Machine-learning estimates, not calculations

YNiSb (110) covered by GaSb (100) / ML-estimated r2SCAN+rVV10 / work of separation per unit area: 1.7 J/m2
ThTe (110) covered by HoMg (100) / ML-estimated r2SCAN+rVV10 / work of separation per unit area: 1.8 J/m2
ZrW2 (110) covered by NiSi2 (110) / ML-estimated r2SCAN+rVV10 / work of separation per unit area: 4.3 J/m2
RbCl (100) covered by trigonal SiO2 (10-11) / ML-estimated r2SCAN+rVV10 / work of separation per unit area: 0.9 J/m2